Estimated by a model fitted to DFT

{"formula": "rutile germania", "sg": "P42/mnm", "case": "nearest-neighbor In_Ge–Sc_Ge pair", "xc": "ML-estimated HSE06 hybrid DFT", "remark": "shallow levels aren't counted", "transition level ε(0/+) measured from the VBM [eV]": 0.19}
{"formula": "cubic boron arsenide", "case": "nearest-neighbor Fe_B–Hf_B pair", "xc": "ML-HSE06 hybrid DFT", "remark": "shallow levels aren't counted", "transition level ε(0/2+) measured from the VBM [eV]": 0.35}
{"formula": "zinc-blende Si0.5Ge0.5", "sg": "F-43m", "case": "nearest-neighbor Pd_Ge–Sn_Ge pair, alloy with ordered site occupancy", "xc": "ML-HSE06 hybrid DFT", "remark": "shallow levels aren't counted", "transition level ε(2−/−) measured from the VBM [eV]": 1.08}
{"formula": "cubic yttria", "sg": "Ia-3", "case": "nearest-neighbor Zn_Y–H_i pair", "xc": "surrogate HSE06 hybrid DFT", "remark": "shallow levels aren't counted", "transition level ε(+/2+) measured from the VBM [eV]": 0.57}